# Predictions of a model fitted to DFT (not calculations)

## Ca1 Ir1 Sr1 Zn1 (space group R3m)
ML-r2SCAN+rVV10 results
Poisson ratio: 0.335

## Al2 O7 Si2 (space group Fd3̄m)
ML-DFT (r2SCAN) results
Poisson ratio: 0.239

## Al4 Te3 (space group Pnnm)
ML-r2SCAN+rVV10 results
Poisson ratio: 0.229

## Al4 Ru1 Se2 Zn1 (space group R3̄m)
ML-DFT (r2SCAN) results
Poisson ratio: 0.284

## At2Te2Se (space group C2/m)
ML-r2SCAN+rVV10 results
Poisson ratio: 0.314

## Cu2 Ga4 Sr3 (space group C2/m)
ML-DFT (r2SCAN) results
Poisson ratio: 0.274

## Ag1 Cl8 Na1 Ti3 (space group P2/m)
ML-r2SCAN+U+rVV10 results
Poisson ratio: 0.319

## Au1 Ba4 Pd3 (space group Pmm2)
ML-DFT (r2SCAN) results
Poisson ratio: 0.309